Properties predicted by machine learning for materials that may not exist (not simulated directly):

ML-r2SCAN with HSE06 band edges run on Mg3TeO6 (R-3), N on O's site (remark: further charges may be stable) finished: (0/−1) acceptor level above the valence band = 2.76 eV